Surrogate-model predictions

estimated HSE06 gives the In_Hf-Nb_Hf complex in HfO2 (space group Pca21) (remark: shallow levels aren't counted) a transition level above valence band (-3/-4) of 5.85 eV.